Machine-learning estimates, not calculations

ML-predicted r2SCAN+rVV10 gives a film of CrO2(100) on ThRh3(100) a work of separation of 2.52 J/m².
ML-predicted r2SCAN+rVV10 predicts that a film of NiSb(0001) on Hf3Al3C5(0001) has a work of separation of 3.58 J/m².
ML-predicted r2SCAN+rVV10 gives a film of V6Si5(011) on ZnF2(110) (remark: this method failed a lab check: work of separation) a work of separation of 1.31 J/m².
ML-predicted r2SCAN+rVV10 gives a film of Pt2Si(101) on CaSb2O6(10-11) (remark: this method failed a lab check: work of separation) a work of separation of 1.22 J/m².
ML-predicted r2SCAN+rVV10 gives R-3c NdAlO3(0001) on I41/amd GdVO4(110) a work of separation of 1.39 J/m².
ML-predicted r2SCAN+rVV10 predicts that a film of Cr(100) on Zr3Si(100) has a work of separation of 2.94 J/m².
ML-predicted r2SCAN+rVV10 gives Pm-3m LaCd(100) on I4/mcm CuAl2(101) a work of separation of 2.47 J/m².
ML-predicted r2SCAN+rVV10 gives a film of HfB2(0001) on MgPSe3(0001) (remark: this method failed a lab check: work of separation) a work of separation of 3.35 J/m².
ML-predicted r2SCAN+rVV10 predicts that Sn(100) on MgGa2O4(001) (spinel structure) (remark: this method failed a lab check: a work of adhesion's change between two substrates) has a work of separation of 0.44 J/m².
ML-predicted r2SCAN+rVV10 predicts that a film of Ca(111) on RbLaSe2(0001) (remark: this method failed a lab check: work of separation) has a work of separation of 0.14 J/m².
ML-predicted r2SCAN+rVV10 gives a film of PtSi(101) on Ba2ZnSb2(011) (remark: this method failed a lab check: work of separation) a work of separation of 1.8 J/m².
ML-predicted r2SCAN+rVV10 gives P42/mnm Bi2MgO6(110) on Cc Cu2SiSe3(010) a work of separation of 1.65 J/m².
ML-predicted r2SCAN+rVV10 predicts that a film of TiC(100) on Sn(110) has a work of separation of 1.47 J/m².
ML-predicted r2SCAN+rVV10 predicts that a film of HfN(100) on CaCO3(21-34) (remark: this method failed a lab check: work of separation) has a work of separation of 1.34 J/m².
ML-predicted r2SCAN+rVV10 gives a film of HfH2(112) on MgPdF6(01-12) (remark: this method failed a lab check: work of separation) a work of separation of 5.2 J/m².
ML-predicted r2SCAN+rVV10 gives a film of Pd3Sn(110) on Al(110) a work of separation of 4.55 J/m².
ML-predicted r2SCAN+rVV10 predicts that a film of TaP(101) on Ti5Al2C3(0001) has a work of separation of 4.27 J/m².
ML-predicted r2SCAN+rVV10 gives a film of CrB(010) on CoGa(110) a work of separation of 4.09 J/m².
ML-predicted r2SCAN+rVV10 predicts that a film of TbTe(100) on AuSn(10-11) has a work of separation of 1.36 J/m².
ML-predicted r2SCAN+rVV10 gives a film of TaRu(101) on ZnSnSb2(110) (remark: this method failed a lab check: work of separation) a work of separation of 2.3 J/m².
ML-predicted r2SCAN+rVV10 predicts that Pm-3m YPd3(100) on R-3m NaErS2(0001) (remark: this method failed a lab check: work of separation) has a work of separation of 1.01 J/m².
ML-predicted r2SCAN+rVV10 gives a film of YB4(100) on Zr5Al3C(0001) a work of separation of 3.66 J/m².
ML-predicted r2SCAN+rVV10 predicts that a film of RbTbS2(10-14) on KLuS2(10-14) has a work of separation of 1.06 J/m².
ML-predicted r2SCAN+rVV10 gives a film of SiO2(100) [P41212] on Ba2ZrS4(001) a work of separation of 1.93 J/m².
ML-predicted r2SCAN+rVV10 gives a film of Pt3Te4(0001) on ScAl3(100) a work of separation of 1.19 J/m².
ML-predicted r2SCAN+rVV10 predicts that a film of Ta6S(10-1) on cubic CdS(110) (remark: this method failed a lab check: work of separation) has a work of separation of 1.76 J/m².
ML-predicted r2SCAN+rVV10 predicts that a film of rhombohedral GeTe(11-20) on SrZn2As2(10-11) has a work of separation of 0.49 J/m².
ML-predicted r2SCAN+rVV10 gives a film of YMg(111) on Zr2Ni(110) a work of separation of 3.17 J/m².
ML-predicted r2SCAN+rVV10 predicts that Pca21 CoAsS(010) on P-4m2 InGaP2(112) [zincblende (110)] has a work of separation of 0.96 J/m².
ML-predicted r2SCAN+rVV10 predicts that a film of Rh2P(110) on Bi2S3(100) (remark: this method failed a lab check: work of separation) has a work of separation of 1.09 J/m².
ML-predicted r2SCAN+rVV10 gives Y(0001) bonded to B-terminated TiB2(0001) (aluminium diboride type) (remark: this method has passed no lab check, and failed one on pairs that react) a work of separation of 5.16 J/m².
ML-predicted r2SCAN+rVV10 predicts that a film of Ni3Sn4(20-1) on TaSi2(0001) has a work of separation of 2.96 J/m².